ML-r²SCAN+rVV10 predicts that amorphous As25La43Se32 (remark: a learned potential made the glass) has an E_form of -1.67 eV/atom.
ML-r²SCAN+rVV10 predicts that amorphous Zr0.4Si0.2Hf0.2Ge0.2O2 (remark: a learned potential made the glass) has an E_form of -3.13 eV/atom.